YC₂/Ge (111) interface by ML-r2SCAN with HSE06 band edges (remark: this method failed a lab check) → n-type Schottky barrier 0.44 eV
orthorhombic RbLiScHfO₃N (No. 51) by ML-r2SCAN+rVV10 → valence-band hole effective mass 1.06 m_0
Ta4Mo3Ga (Pmmm) by ML-r2SCAN, quasi-harmonic to first order → mean linear thermal expansion coefficient at 300 K from r2SCAN 6.2 ppm/°C
Ge₁₄S₆₅Te₂₁ glass by ML-r2SCAN+D3 (remark: a learned potential made the glass) → predicted band gap excluding tail states 1.63 eV
rhombohedral NaH₆TeO₆F (No. 146) by ML-r2SCAN and r2SCAN+rVV10 → ε_inf 2.53
Ge₂₄Se₁₆S₆₀ glass by an ML model of a learned potential → ρ_mass 2.61 g cm⁻³
MnPd3In2 (Cmmm) by ML-DFT (r2SCAN) → shear modulus μ 37.3 GPa
orthorhombic CuTaO₂ (100) (No. 36) by ML-r2SCAN+U → surface energy γ 0.99 J/m2
orthorhombic MnPd₃ (No. 59) by ML-DFT (r2SCAN) → shear modulus μ 52 GPa
monoclinic BaB₂SiO₆ (No. 15) by ML-hybrid DFT (HSE06) → ε_inf 2.73
rhombohedral ScBO₃ (scandium orthoborate) (No. 167), Si replacing B (Si_B) by ML-hybrid DFT (HSE06) (remark: further charges may be stable) → trap level Et − Ev (1−/0) 5.06 eV
In₀.₁₈₇₅Al₀.₆₂₅Ga₀.₁₈₇₅Sb/Mg₀.₃₁₂₅Hg₀.₆₈₇₅S, strained to InP₀.₈₇₅Sb₀.₁₂₅ (001) by ML-HSE06+SOC (remark: this method failed a lab check) → conduction band step from In₀.₁₈₇₅Al₀.₆₂₅Ga₀.₁₈₇₅Sb to Hg₀.₆₈₇₅Mg₀.₃₁₂₅S -1.21 eV
tetragonal Sc₄In₂H₁₂O₃ (No. 81) by ML-r2SCAN+U → predicted VBM–CBM gap 1.94 eV
tetragonal Y₂Ru₃RhSi₄ (No. 115) by ML-DFT (r2SCAN) → plasma frequency ωp 4.40 eV
CrB-type TaB (010)/cubic BaTe (100) interface by ML-r2SCAN+rVV10 with HSE06 band edges (remark: this method failed a lab check) → n-type Schottky barrier 0.08 eV
orthorhombic LuAgSe₂ (No. 19), neutral missing Se atom (V_Se), Se-rich conditions by ML-r2SCAN+rVV10 → formation energy E_f 2.72 eV